Properties predicted by machine learning for known or invented materials

[ML-r²SCAN] AgAu4Os3 (C2/m): minimum Drude plasma frequency over polarization directions = 3.47 eV
[ML-r²SCAN] Ge4La2Rh5 (Fmmm): minimum Drude plasma frequency over polarization directions = 2.25 eV
[ML-r2SCAN+rVV10] LaSe3Y2 (P-3m1): minimum Drude plasma frequency over polarization directions = 5.18 eV
[ML-r²SCAN] C3Mo4Zn3Zr2 (C2/c): minimum Drude plasma frequency over polarization directions = 1.86 eV
[ML-r²SCAN] Ag3Se6SnY2 (C2/m): minimum Drude plasma frequency over polarization directions = 1.33 eV
[ML-r²SCAN] Ge2N2NbTi3 (P3m1): minimum Drude plasma frequency over polarization directions = 3.37 eV
[ML-r²SCAN] Lu2Co2I (P63/mmc): minimum Drude plasma frequency over polarization directions = 1.13 eV
[ML-r²SCAN] CoCu3La4 (P4/mmm): minimum Drude plasma frequency over polarization directions = 3.41 eV
[ML-r²SCAN] Hf6PtRu (I4/mmm): minimum Drude plasma frequency over polarization directions = 3.08 eV
[ML-r²SCAN] Hf3O (R-3c): minimum Drude plasma frequency over polarization directions = 1.82 eV
[ML-r²SCAN] InMg5Nb6 (I4/mmm): minimum Drude plasma frequency over polarization directions = 2.41 eV
[ML-r²SCAN] In5IrLaPt (Imm2): minimum Drude plasma frequency over polarization directions = 3.68 eV
[ML-r²SCAN] Ca2NbMn (P4/mmm): minimum Drude plasma frequency over polarization directions = 1.70 eV
[ML-r²SCAN] Nd5Fe19B6 (P6/mmm): minimum Drude plasma frequency over polarization directions = 2.11 eV
[ML-r²SCAN] AuOsSnSe3 (Cmcm): minimum Drude plasma frequency over polarization directions = 1.30 eV
[ML-r²SCAN] La3Pd4As4 (Pmmm): minimum Drude plasma frequency over polarization directions = 1.63 eV
[ML-r2SCAN+rVV10] CuPaS4Tl (I4_1/amd): minimum Drude plasma frequency over polarization directions = 0.50 eV
[ML-r²SCAN] Ca3Si4 (Immm): minimum Drude plasma frequency over polarization directions = 2.53 eV
[ML-r²SCAN] CCsO7Sc8Te2 (P4/mmm): minimum Drude plasma frequency over polarization directions = 0.17 eV
[ML-r²SCAN] Al6AuSr2 (P-3m1): minimum Drude plasma frequency over polarization directions = 4.07 eV
[ML-r²SCAN] Hf8Ti3Ag (Cmme): minimum Drude plasma frequency over polarization directions = 2.14 eV
[ML-r²SCAN] AlCu6Ir9Y2 (P-4): minimum Drude plasma frequency over polarization directions = 2.31 eV
[ML-r²SCAN] Cu3Mg4Pd (P4/mmm): minimum Drude plasma frequency over polarization directions = 7.49 eV
[ML-r²SCAN] AsGeTi (P4/nmm): minimum Drude plasma frequency over polarization directions = 2.42 eV
[ML-r²SCAN] CaPd3V2 (P6/mmm): minimum Drude plasma frequency over polarization directions = 2.56 eV
[ML-r²SCAN] Y3Sc5 (Cmmm): minimum Drude plasma frequency over polarization directions = 2.23 eV
[ML-r²SCAN] La3OsRu2Sn6 (P2_1/m): minimum Drude plasma frequency over polarization directions = 1.94 eV
[ML-r²SCAN] Mo3Ti3V2 (Immm): minimum Drude plasma frequency over polarization directions = 4.10 eV
[ML-r²SCAN] CP3S4Ti8 (R-3m): minimum Drude plasma frequency over polarization directions = 2.31 eV
[ML-r²SCAN] IrNi9Pd2 (P4/mmm): minimum Drude plasma frequency over polarization directions = 5.28 eV
[ML-r2SCAN+rVV10] Nb3SbSe6 (P6_322): minimum Drude plasma frequency over polarization directions = 0.91 eV
[ML-r²SCAN] CoPdTi2 (Cmcm): minimum Drude plasma frequency over polarization directions = 2.35 eV